Estimates, from a fitted model

# ML-estimated atomic volume Ω [Å³/atom]; ML-estimated modulus of compression [gigapascals]; ML-estimated coefficient of linear thermal expansion [ppm/K]; ML-estimated coefficient of thermal conductivity [W/m·K]
Rb₂NaGaF₆: 14.9 44.6 27.4 2.27
C₆INCl₄: 19.7 10.5 30.7 1.75
P₂H₁₂Hg₂C₆OBr₆: 16.5 9.7 31.0 0.86
Nb₂In₀.₄₃Sn₀.₅₇P: 17.7 152 9.1 13.9
Rb₂Gd₄Ag₄S₉: 24 51 14.3 0.82
Li₂TeO₆H₄: 9.2 43.7 22.7 1.70
CsZnIn5Te9: 36 22.5 13.0 0.79
Cu₂GeB₅H₅O₁₄: 9.4 52 12.2 3.45